Estimates for ideal, clean interfaces

{"compound": "fcc Au (110) deposited on trigonal BeF₂ (101̄0)", "method": "ML-estimated r²SCAN+rVV10", "remark": "this method failed a lab check: work of separation", "work of separation [J/m²]": 0.44}
{"compound": "Pm-3n Nb3Au(110) on I41/amd WB(001)", "method": "ML-estimated r²SCAN+rVV10", "work of separation [J/m²]": 4.81}
{"compound": "Fm-3m Pt(100) on P63/mmc Cd(0001)", "method": "ML-estimated r²SCAN+rVV10", "work of separation [J/m²]": 3.37}
{"compound": "Li (110) deposited on Al-terminated Ti₂AlN (0001)", "method": "ML-estimated r²SCAN+rVV10", "remark": "this method has passed no lab check, and failed one on pairs that react", "work of separation [J/m²]": 1.82}
{"compound": "Pnnm FeAs2(010) on Pnna BiNbO4(010)", "method": "ML-estimated r²SCAN+rVV10", "work of separation [J/m²]": 0.28}
{"compound": "Pd(001) on O-ended PdCoO2(0001) (delafossite structure)", "method": "ML-estimated r²SCAN+rVV10", "remark": "this method has passed no lab check, and failed one on pairs that react", "work of separation [J/m²]": 2.54}
{"compound": "cubic Mg₃NF₃ (100) deposited on anti-Ruddlesden–Popper Ca₄Bi₂O (001)", "method": "ML-estimated r²SCAN+rVV10", "work of separation [J/m²]": 0.61}
{"compound": "body-centered tetragonal In (101) deposited on hexagonal NbN (101̄1)", "method": "ML-estimated r²SCAN+rVV10", "work of separation [J/m²]": 2.6}
{"compound": "cubic ZrRu (100) deposited on rutile RuO₂ (100)", "method": "ML-estimated r²SCAN+rVV10", "work of separation [J/m²]": 5.36}
{"compound": "cubic HoTe (100) deposited on orthorhombic BaAg₂ (121)", "method": "ML-estimated r²SCAN+rVV10", "work of separation [J/m²]": 1.01}
{"compound": "trigonal MgI₂ (0001) deposited on SnSe (010) [Cmcm]", "method": "ML-estimated r²SCAN+rVV10", "work of separation [J/m²]": 0.22}
{"compound": "P-62m Pt2Ge(11-21) on C2/m NiPS3(001)", "method": "ML-estimated r²SCAN+rVV10", "remark": "this method failed a lab check: work of separation", "work of separation [J/m²]": 0.67}
{"compound": "RuAl (110) deposited on YSi (111)", "method": "ML-estimated r²SCAN+rVV10", "remark": "this method has passed no lab check, and failed one on pairs that react", "work of separation [J/m²]": 3.08}
{"compound": "Pm-3m NdZn(110) on P21/c Pt5Se4(001)", "method": "ML-estimated r²SCAN+rVV10", "work of separation [J/m²]": 2.46}
{"compound": "Pnma BaCO3(001) on Fm-3m SnF3(111)", "method": "ML-estimated r²SCAN+rVV10", "work of separation [J/m²]": 0.82}
{"compound": "Pm-3m YbHg(100) on Fm-3m NdTe(100)", "method": "ML-estimated r²SCAN+rVV10", "work of separation [J/m²]": 1.32}